Pt1 Sn1 Ti2 (space group P4/mmm) by ML-DFT (r2SCAN) → 700–1350 nm absorption cross section per volume of a sphere in water in the small-particle limit 5.6 μm²/μm³
vacancy-ordered double perovskite cesium zirconium chloride (110) grown on chalcopyrite silver gallium telluride (101) by ML-r2SCAN+rVV10 → minimum atom–atom distance between film and substrate 2.8 Å